Neural-network predictions for materials that may not exist:

We ran ML-r2SCAN on SiO2/HfO2 (amorphous, oxide dipole layer with Mo/Y = 50/50) (remark: a learned potential made the glass; this method failed a lab check; the HfO2 is largely crystalline) and found that its threshold shift is -0.257 V.

We ran ML-r2SCAN on amorphous SiO2/HfO2 with an oxide layer of 75% Na and 25% Nb (remark: a learned potential made the glass; this method failed a lab check; the HfO2 is largely crystalline) and found that its threshold shift is -1.374 V.

When SiO2/HfO2 (amorphous, oxide dipole layer with Ti/Cs = 75/25) is calculated with ML-r2SCAN (remark: a learned potential made the glass; this method failed a lab check; the HfO2 is largely crystalline), the threshold shift is -0.651 V.

When an amorphous SiO2/HfO2 gate stack with RaO_x dipole layer is calculated with ML-r2SCAN (remark: a learned potential made the glass; this method failed a lab check; the HfO2 is largely crystalline), the threshold shift is -1.120 V.

We ran ML-r2SCAN on SiO2/HfO2 (amorphous, oxide dipole layer with B/Te = 75/25) (remark: a learned potential made the glass; this method failed a lab check; the HfO2 is largely crystalline) and found that its threshold shift is -0.567 V.

When SiO2/HfO2 (amorphous, oxide dipole layer with Ga/Pa = 75/25) is calculated with ML-r2SCAN (remark: a learned potential made the glass; this method failed a lab check; the HfO2 is largely crystalline), the threshold shift is 0.076 V.

When SiO2/HfO2 (amorphous, oxide dipole layer with Ce/Ca = 75/25) is calculated with ML-r2SCAN (remark: a learned potential made the glass; this method failed a lab check; the HfO2 is largely crystalline), the threshold shift is -0.546 V.

We ran ML-r2SCAN on SiO2/HfO2 (amorphous, oxide dipole layer with Ag/Li = 75/25) (remark: a learned potential made the glass; this method failed a lab check; the HfO2 is largely crystalline) and found that its threshold shift is -0.979 V.

We ran ML-r2SCAN on an amorphous SiO2/HfO2 gate stack with CsO_x dipole layer (remark: a learned potential made the glass; this method failed a lab check; the HfO2 is largely crystalline) and found that its threshold shift is -2.185 V.

When (Be,Po)O_x-inserted amorphous SiO2/HfO2 at a cation dose of 10.9×10¹⁴ cm⁻² (50% Be, 50% Po) is calculated with ML-r2SCAN (remark: a learned potential made the glass; this method failed a lab check; the HfO2 is largely crystalline), the threshold shift is -0.630 V.

When SiO2/HfO2 (amorphous, oxide dipole layer with Lu/Tl = 50/50) is calculated with ML-r2SCAN (remark: a learned potential made the glass; this method failed a lab check; the HfO2 is largely crystalline), the threshold shift is -0.742 V.

When SiO2/HfO2 (amorphous, oxide dipole layer with Ba/Ca = 50/50) is calculated with ML-r2SCAN (remark: a learned potential made the glass; this method failed a lab check; the HfO2 is largely crystalline), the threshold shift is -1.181 V.

When SiO2/HfO2 (amorphous, oxide dipole layer with Eu/Ho = 50/50) is calculated with ML-r2SCAN (remark: a learned potential made the glass; this method failed a lab check; the HfO2 is largely crystalline), the threshold shift is -0.395 V.

When amorphous SiO2/HfO2 with an oxide layer of 75% Ra and 25% Lu is calculated with ML-r2SCAN (remark: a learned potential made the glass; this method failed a lab check; the HfO2 is largely crystalline), the threshold shift is -0.906 V.

We ran ML-r2SCAN on amorphous SiO2/HfO2 with a dipole layer of Y oxide (10.9×10¹⁴ cations/cm²) (remark: a learned potential made the glass; this method failed a lab check; the HfO2 is largely crystalline) and found that its threshold shift is -0.389 V.

When SiO2/HfO2 (amorphous, oxide dipole layer with Yb/Zr = 75/25) is calculated with ML-r2SCAN (remark: a learned potential made the glass; this method failed a lab check; the HfO2 is largely crystalline), the threshold shift is -0.199 V.